{"formula": "orthorhombic Nd₃Pt₁₁", "sg": "Immm", "xc": "ML-r2SCAN meta-GGA", "ε_2^inter(2 eV)": 24.4}